Surrogate-model predictions

According to surrogate HSE06, the Nb-on-Hf substitution adjacent to the Ni interstitial in monoclinic HfO2 (remark: shallow levels aren't counted) has a transition level for +3/+2 relative to the VBM of 2.04 eV.
According to ML-estimated HSE06, the V_O-Cr_i complex in cubic In2O3 has a pair binding energy for a Fermi level at the conduction band's bottom of 0.94 eV.
According to ML-HSE06, the C_O-Cd_Si pair in α-quartz SiO2 has a binding energy (positive if they attract) (C_O(0) + Cd_Si(-2) → C_O–Cd_Si(-2)) of 0.08 eV.
According to ML-predicted HSE06, substitutional Si on the Zr sublattice beside Si in place of one O atom in monoclinic ZrO2 (remark: shallow levels aren't counted) has a distance of the +4/+2 level below the conduction band of 2.4 eV.
At the ML-HSE06 level, a complex of a single Si atom replacing O and K on the Al sublattice at nearest-neighbour separation in α-Al2O3 (R-3c) shows a defect-pair binding energy for K_Al(-2) + Si_O(0) → K_Al–Si_O(-2) of 1.25 eV.
At the ML-estimated HSE06 level, a nearest-neighbor pair of a vacancy on the Si site and a Pd atom occupying a Si site in silicon shows a pair binding energy (Pd_Si(-1) + v_Si(-1) → Pd_Si–v_Si(-2)) of 3.11 eV.
According to surrogate HSE06, the Hf_Ga substitutional defect and As on the N sublattice side by side in α-GaN has a complex binding energy for total charge +2 of -0.53 eV.
According to ML-HSE06, the P-on-Al substitution adjacent to one Mn atom in place of a host Al atom in wurtzite AlN (P63mc) has a binding energy (positive if they attract) (Mn_Al(-1) + P_Al(+2) → Mn_Al–P_Al(+1)) of 1.31 eV.